{"formula": "P-43m Cu3VS4(100) on Pm-3m Ca3PN(110)", "xc": "ML-r2SCAN+rVV10 with HSE06 band edges", "valence band offset ΔEv (positive if lower in Ca3PN) [eV]": -1.59}
{"formula": "hexagonal BN (0001) on orthorhombic OsAs2 (010)", "xc": "ML-r2SCAN+rVV10 with HSE06 band edges", "valence band offset ΔEv (positive if lower in OsAs2) [eV]": -1.08}
{"formula": "rhombohedral YOF (0001) on cuprite Cu2O (110), fit 3", "xc": "ML-r2SCAN+rVV10 with HSE06 band edges", "valence band offset ΔEv (positive if lower in Cu2O) [eV]": -3.07}
{"formula": "trigonal PtS2 (0001) on chalcopyrite AgAlTe2 (110)", "xc": "ML-r2SCAN+rVV10 with HSE06 band edges", "valence band offset ΔEv (positive if lower in AgAlTe2) [eV]": -0.27}
{"formula": "orthorhombic P2O5 (100) on cubic BN (110)", "xc": "ML-r2SCAN+rVV10 with HSE06 band edges", "valence band offset ΔEv (positive if lower in BN) [eV]": -4.40}
{"formula": "tetragonal Zn3P2 (001) on cubic ZrOS (100)", "xc": "ML-r2SCAN+rVV10 with HSE06 band edges", "valence band offset ΔEv (positive if lower in ZrOS) [eV]": 2.35}
{"formula": "P-3m1 Pr2O2S(0001) on C2/c LuNbO4(010)", "xc": "ML-r2SCAN+rVV10 with HSE06 band edges", "remark": "4f levels left out", "valence band offset ΔEv (positive if lower in LuNbO4) [eV]": 1.94}
{"formula": "cubic CdS (110) on foordite SnNb2O6 (11-1)", "xc": "ML-r2SCAN+rVV10 with HSE06 band edges", "valence band offset ΔEv (positive if lower in SnNb2O6) [eV]": -0.17}
{"formula": "orthorhombic RuSb2 (010) on monoclinic InTaO4 (110)", "xc": "ML-r2SCAN+rVV10 with HSE06 band edges", "valence band offset ΔEv (positive if lower in InTaO4) [eV]": 2.96}
{"formula": "hexagonal Sc2O2S (0001) on hexagonal GaS (0001)", "xc": "ML-r2SCAN+rVV10 with HSE06 band edges", "valence band offset ΔEv (positive if lower in GaS) [eV]": 0.37}
{"formula": "Pnma SrZrO3(010) on Fm-3m SrSe(100), fit 2", "xc": "ML-r2SCAN+rVV10 with HSE06 band edges", "valence band offset ΔEv (positive if lower in SrSe) [eV]": -2.39}
{"formula": "antiferroelectric PbZrO3 (001) on tetragonal BaHI (001)", "xc": "ML-r2SCAN+rVV10 with HSE06 band edges", "valence band offset ΔEv (positive if lower in BaHI) [eV]": 0.15}
{"formula": "cubic Xe (100) on hexagonal ZnO (0001)A", "xc": "ML-r2SCAN+rVV10 with HSE06 band edges", "valence band offset ΔEv (positive if lower in ZnO) [eV]": -1.49}
{"formula": "monoclinic Y2MoO6 (010) on cubic CeO2 (111)", "xc": "ML-r2SCAN+rVV10 with HSE06 band edges", "valence band offset ΔEv (positive if lower in CeO2) [eV]": 0.19}
{"formula": "orthorhombic SrCaSi (100) on M-LiTa3O8 (010)", "xc": "ML-r2SCAN+rVV10 with HSE06 band edges", "valence band offset ΔEv (positive if lower in LiTa3O8) [eV]": 4.39}
{"formula": "Fm-3m Na2S(110) on F-43m HoNiSb(110)", "xc": "ML-r2SCAN+rVV10 with HSE06 band edges", "remark": "4f levels left out", "valence band offset ΔEv (positive if lower in HoNiSb) [eV]": -3.20}